Within ML-r²SCAN, ordered NbSi0.5Ge0.5AgO5 (P1) (evaluated at temperature T = 300 K) is found to have a C_V per unit volume of 2.45 MJ/(m³ K).
Within ML-r²SCAN, PtIrCd3Y2BaO12 (R-3) (evaluated at temperature T = 300 K) is found to have a C_V per unit volume of 2.52 MJ/(m³ K).
Within ML-r²SCAN+rVV10, Na4MgP2 (R-3m) (at 300 K) is found to have a C_V per unit volume of 1.65 MJ/(m³ K).
Within ML-r²SCAN+rVV10, Ga4Ta3K8SbS20 (Pnma) (evaluated at temperature T = 300 K) is found to have a C_V per unit volume of 1.44 MJ/(m³ K).
CrSeO4F (P-1) (evaluated at temperature T = 300 K) was studied in ML-r²SCAN+U, where its C_V per unit volume equals 2.44 MJ/(m³ K).
Within ML-r²SCAN, Na2Cd2O3 (P21/c) (at 300 K) is found to have a C_V per unit volume of 2.45 MJ/(m³ K).
Sr2Sb2O7 (Fd-3m) (evaluated at temperature T = 300 K) was studied in ML-r²SCAN, where its C_V per unit volume equals 2.40 MJ/(m³ K).
Ba3Sm2O6 (barium samarium oxide) (P2_12_12_1) (evaluated at temperature T = 300 K) was studied in ML-r²SCAN, where its C_V per unit volume equals 1.96 MJ/(m³ K).
Within ML-r²SCAN+U, Sr2NiV11O22 (strontium nickel vanadium oxide) (Pm) (evaluated at temperature T = 300 K) is found to have a C_V per unit volume of 2.89 MJ/(m³ K).
RbTbCdO3 (rubidium terbium cadmium oxide) (Cmcm) (evaluated at temperature T = 300 K) was studied in ML-r²SCAN+rVV10, where its C_V per unit volume equals 2.07 MJ/(m³ K).
HgMg2Cs6Se4S2 (Cmc2_1) (evaluated at temperature T = 300 K) was studied in ML-r²SCAN+rVV10, where its C_V per unit volume equals 1.12 MJ/(m³ K).
Sb2Te2AuCl3 (P3m1) (at 300 K) was studied in ML-r²SCAN+rVV10, where its C_V per unit volume equals 1.34 MJ/(m³ K).
Within ML-r²SCAN, Sr2MgP2 (strontium magnesium phosphide) (Cmc2_1) (evaluated at temperature T = 300 K) is found to have a C_V per unit volume of 1.44 MJ/(m³ K).
ordered Mg0.5Hg0.5Te (I-42d) (evaluated at temperature T = 300 K) was studied in ML-r²SCAN+rVV10, where its C_V per unit volume equals 1.17 MJ/(m³ K).
Within ML-r²SCAN, AlCaF5 (aluminum calcium fluoride) (C2/c) (evaluated at temperature T = 300 K) is found to have a C_V per unit volume of 2.55 MJ/(m³ K).
Within ML-r²SCAN+U, FeV3O9 (iron vanadium oxide) (Cc) (evaluated at temperature T = 300 K) is found to have a C_V per unit volume of 1.98 MJ/(m³ K).
Within ML-r²SCAN, CuAlSnTe4 (copper aluminum tin telluride) (I-4) (evaluated at temperature T = 300 K) is found to have a C_V per unit volume of 1.26 MJ/(m³ K).
AgMg2GaSe4 (Pmn21) (at 300 K) was studied in ML-r²SCAN+rVV10, where its C_V per unit volume equals 1.53 MJ/(m³ K).
Within ML-r²SCAN, Ca2MgP2 (Cmc21) (at 300 K) is found to have a C_V per unit volume of 1.60 MJ/(m³ K).
Within ML-r²SCAN+rVV10, SrYAgTe3 (strontium yttrium silver telluride) (P2_1/m) (evaluated at temperature T = 300 K) is found to have a C_V per unit volume of 1.29 MJ/(m³ K).
MgAl2Se4 (magnesium aluminum selenide) (Cccm) (evaluated at temperature T = 300 K) was studied in ML-r²SCAN, where its C_V per unit volume equals 1.57 MJ/(m³ K).
AlOCl (Pmmn) (evaluated at temperature T = 300 K) was studied in ML-r²SCAN+rVV10, where its C_V per unit volume equals 2.13 MJ/(m³ K).
Within ML-r²SCAN+U, La14Zn5Ni5O31 (R3m) (at 300 K) is found to have a C_V per unit volume of 2.44 MJ/(m³ K).
Within ML-r²SCAN, LuWN3 (Pm) (at 300 K) is found to have a C_V per unit volume of 2.20 MJ/(m³ K).